These calculated values have been blurred a little, so none is exact

Calculations on $\mathrm{Mg_{Ga}}$-$\mathrm{N_{O}}$ in β-gallia in No. 12 with approximate HSE06 yield a charge-state transition level (0/−) under the CBM of 2.1 eV.